Estimates for ideal, clean interfaces

When a film of Cd(0001) on VB(101) (CrB type) is calculated with ML-estimated r2SCAN+rVV10 (remark: this method has passed no lab check, and failed one on pairs that react), the separation work is 1.9 J/m^2.
When I-42d AgGaSe2(110) grown on P2_1/c LaVO4(010) is calculated with ML-estimated r2SCAN+rVV10, the ideal work of separation (W_sep) is 0.7 J/m^2.
When R-3m PtCoO2(01-12) grown on P6_3/mmc Ti2GaC(0001) is calculated with ML-estimated r2SCAN+rVV10, the ideal work of separation (W_sep) is 4.9 J/m^2.
We ran ML-estimated r2SCAN+rVV10 on Fm-3m Co(100) grown on Pm-3m HoHg(100) and found that its ideal work of separation (W_sep) is 3.3 J/m^2.
When Fd-3m ZnAl2O4(110) grown on P-4m2 AlInAs2(100) [zincblende (110)] is calculated with ML-estimated r2SCAN+rVV10, the ideal work of separation (W_sep) is 1.7 J/m^2.
When Fm-3m Ir(111) on P-1 Mg2V2O7(010) is calculated with ML-estimated r2SCAN+rVV10 (remark: this method failed a lab check: work of separation), the ideal work of separation (W_sep) is 1.1 J/m^2.
When P6/mmm NbB2(10-11) grown on F-43m YNiSb(100) is calculated with ML-estimated r2SCAN+rVV10 (remark: this method failed a lab check: work of separation), the ideal work of separation (W_sep) is 2.4 J/m^2.
When Ir(111) on TaN(10−10) (tungsten carbide structure) is calculated with ML-estimated r2SCAN+rVV10 (remark: this method has passed no lab check, and failed one on pairs that react), the separation work is 2.7 J/m^2.
When F-43m GaP(110) grown on P4/nmm BiOCl(001) is calculated with ML-estimated r2SCAN+rVV10, the ideal work of separation (W_sep) is 0.2 J/m^2.
When Fd-3m TiW(100) [bcc (100)] on Pm-3m SrZrO3(100) is calculated with ML-estimated r2SCAN+rVV10 (remark: this method failed a lab check: work of separation), the ideal work of separation (W_sep) is 2.1 J/m^2.
We ran ML-estimated r2SCAN+rVV10 on I4/mcm CoSn2(100) on Fm-3m Co2MnSi(110) and found that its ideal work of separation (W_sep) is 2.2 J/m^2.
When Pm-3m HfRu(110) grown on Fmmm Cs2P3(001) is calculated with ML-estimated r2SCAN+rVV10 (remark: this method failed a lab check: work of separation), the ideal work of separation (W_sep) is 0.5 J/m^2.
We ran ML-estimated r2SCAN+rVV10 on Cmmm Ta5B6(010) grown on P2_1/m MoTe2(001) and found that its ideal work of separation (W_sep) is 1.1 J/m^2.
We ran ML-estimated r2SCAN+rVV10 on Fm-3m Pb(111) grown on P6_3/mmc Re(10-10) and found that its ideal work of separation (W_sep) is 2.5 J/m^2.
We ran ML-estimated r2SCAN+rVV10 on P-3m1 TiSe2(0001) on I4/mcm CuAl2(110) and found that its ideal work of separation (W_sep) is 0.9 J/m^2.
We ran ML-estimated r2SCAN+rVV10 on P6_3/m Nb3S4(11-20) grown on F-43m ZnSe(110) (remark: this method failed a lab check: work of separation) and found that its ideal work of separation (W_sep) is 0.3 J/m^2.
We ran ML-estimated r2SCAN+rVV10 on TiN(001) on WO3(010) (monoclinic tungsten trioxide structure) (remark: this method failed a lab check: a work of adhesion's change between two substrates) and found that its separation work is 1.2 J/m^2.
We ran ML-estimated r2SCAN+rVV10 on P-421m AgYTe2(001) on Fm-3m Cs2PbCl6(100) and found that its ideal work of separation (W_sep) is 0.4 J/m^2.
When Fd-3m MgCu2(110) grown on Fm-3m Co2MnAl(110) is calculated with ML-estimated r2SCAN+rVV10, the ideal work of separation (W_sep) is 3.2 J/m^2.
When I-4 Ni3P(110) on Fm-3m LaSb(100) is calculated with ML-estimated r2SCAN+rVV10, the ideal work of separation (W_sep) is 1.7 J/m^2.
We ran ML-estimated r2SCAN+rVV10 on Fd-3m LuRh2(100) grown on R-3c PrAlO3(11-20) (remark: this method failed a lab check: work of separation) and found that its ideal work of separation (W_sep) is 2 J/m^2.
We ran ML-estimated r2SCAN+rVV10 on I4_1/amd Mo2N(101) grown on F-43m ScPtSb(110) (remark: this method failed a lab check: work of separation) and found that its ideal work of separation (W_sep) is 3.1 J/m^2.
We ran ML-estimated r2SCAN+rVV10 on I4/mcm SrS2(001) grown on F-43m AlSb(110) and found that its ideal work of separation (W_sep) is 1.7 J/m^2.
When a film of Pb(001) on Y2Si2O7(111) (thortveitite type) is calculated with ML-estimated r2SCAN+rVV10 (remark: this method failed a lab check: a work of adhesion's change between two substrates), the separation work is 0.4 J/m^2.
When a film of Y(0001) on CeO2(110) (fluorite type) is calculated with ML-estimated r2SCAN+rVV10 (remark: this method failed a lab check: a work of adhesion's change between two substrates), the separation work is 3.4 J/m^2.
We ran ML-estimated r2SCAN+rVV10 on Fddd Ag2SO4(111) grown on P6_3/m Si3N4(11-20) and found that its ideal work of separation (W_sep) is 1.4 J/m^2.
When Pm-3m TmIn3(100) on Fm-3m CoSi2(111) is calculated with ML-estimated r2SCAN+rVV10, the ideal work of separation (W_sep) is 2.4 J/m^2.
We ran ML-estimated r2SCAN+rVV10 on R-3 CaSnO3(10-14) grown on Cmce P(010) and found that its ideal work of separation (W_sep) is 0.4 J/m^2.
When Pm-3m TiRe(110) on P63/mmc NiSb(10-11) is calculated with ML-estimated r2SCAN+rVV10, the ideal work of separation (W_sep) is 3.6 J/m^2.
When I4/mcm Cr5B3(101) grown on Pm-3m FeCo(110) is calculated with ML-estimated r2SCAN+rVV10, the ideal work of separation (W_sep) is 5.1 J/m^2.
We ran ML-estimated r2SCAN+rVV10 on Fm-3m Pt(111) on Pbcn MgNb2O6(100) (remark: this method failed a lab check: work of separation) and found that its ideal work of separation (W_sep) is 1.1 J/m^2.
We ran ML-estimated r2SCAN+rVV10 on Immm V3B4(001) grown on I4/mcm SrS2(112) (remark: this method failed a lab check: work of separation) and found that its ideal work of separation (W_sep) is 3.1 J/m^2.